LiScSe$_{2}$ in Cc / ML-hybrid DFT (HSE06) / birefringence: 0.224
CaAgLaS$_{3}$ in P2$_{1}$/m / ML-r2SCAN + spin-orbit coupling / r2SCAN gap with the coupling: 1.35 eV